All results below come from a machine-learned surrogate that estimates what the named method would give; none is a calculation or measurement. Some random noise has been added.

In ML-estimated r2SCAN, the segregation energy (final minus initial energy as the dopant leaves the semiconductor interior for the best interface site) associated with an extra Zr atom between lattice sites sitting between the CuAl (relaxed from COD 9017528) film and the Si(001) surface (remark: an idealized interface) is -2.57 eV.
Property: relaxed adhesion energy (work per area to split the interface, minimized over which surface keeps the impurity); system: the Rh(111)/WO3(010) (monoclinic tungsten trioxide structure) junction incorporating 9.0 H atoms per square nanometre (remark: not checked against measurements); ML-estimated r2SCAN value: about 0.4 J/m2.
Using ML-estimated r2SCAN, we find that the dopant segregation energy (positive if the dopant prefers the semiconductor interior to every interface site) for a single O interstitial placed at the TaRh3-on-Si(110) interface (remark: an idealized interface) is -0.02 eV.
What does ML-estimated HSE06 give for the pair stabilization energy (energy saved by combining two neutral defects into a neutral complex) of a defect pair in rhombohedral LaAlO3 with a vacancy on the La sublattice next to B at a site normally held by La? 1.1 eV.
With ML-estimated HSE06, the binding energy (drop in energy from two distant neutral defects to one neutral pair) for a single Sr atom replacing Si adjacent to one Hf atom in place of a host Si atom in SiGe is 0.8 eV.
ML-estimated r2SCAN | a single Zn interstitial at the buried interface of LaSi-covered Ge(110) (remark: an idealized interface) | dopant segregation energy (best interface site relative to the semiconductor interior, negative if the interface is preferred) | -2.3 eV
This section concerns the product of an added Pt atom on top of the layer falling into a single Se vacancy in monolayer WSe2, whose association energy (energy released on pairing, with all species neutral) in ML-estimated HSE06 is about 3.3 eV.
